RbCu2Br3 (space group Cmcm) by ML-r2SCAN+rVV10 => hole mass 4.5 m_e
MnPt(110)/CaMg2Sb2(0001) stack by ML-r2SCAN+rVV10 with HSE06 band edges (remark: this method failed a lab check) => electron barrier 0.57 eV
GeV2Br6 (space group P2/m) by ML-DFT (r2SCAN) => estimated band gap 1.86 eV
Cu4Mn3Ti5O16 (copper manganese titanium oxide) (space group P21), V_O^{×}, at the O-rich extreme by ML-r2SCAN+U => formation energy 4.13 eV
amorphous La74Si26 oxide by ML-hybrid DFT (HSE06) (remark: a learned potential made the glass) => estimated gap with tail states 5.23 eV
Sr7CoTi6Ge2O24 (space group P1) by ML-hybrid DFT (HSE06) => electronic permittivity 4.62
PtSn4 on Si(001), with segregated Se by ML-r2SCAN with HSE06 band edges (remark: this method failed a lab check) => electron barrier 0.47 eV
La0.5Bi0.5Ga0.5In0.5O3/SrTiO3 grown on CaTiO3(001) by an ML model of a dielectric-dependent hybrid + spin-orbit coupling (remark: this method failed a lab check) => hole barrier from the first layer into the second 0.69 eV
NaF(100)/LaScO3(100) interface by ML-r2SCAN+rVV10 (remark: this method failed a lab check) => work of separation 0.64 J/m²
a-La0.79Si0.21O0.905N0.466 by ML-r2SCAN+rVV10 (remark: a learned potential made the glass) => formation energy -2.84 eV/atom
amorphous Ti76Pb16Nb8 oxide by ML-r2SCAN+rVV10 (remark: a learned potential made the glass) => Young's modulus 94 GPa
CaMg15C8 (calcium magnesium carbide) (space group F-43m), (100) surface by ML-DFT (r2SCAN) => surface energy 1.13 J/m²